ML estimates for materials that may not exist:

ML-r2SCAN+rVV10 run on Ge6H4Cl2ZnN2 in P-1, No. 2 finished: electron effective mass m* = 0.63 mₑ
ML-r2SCAN+rVV10 run on sodium tetraselenoantimonate in I-43m, No. 217, (110)-oriented surface, from the bulk band edges finished: IP = 4.59 eV
ML-r2SCAN run on Y10IrAl3 in P6_3/mmc, No. 194, (10-11)-oriented surface finished: γ_surf = 1.19 J m⁻²
ML-r2SCAN with HSE06 band edges run on Ge (001) covered by HfB2 (remark: this method failed a lab check) finished: n-type barrier height = 0.55 eV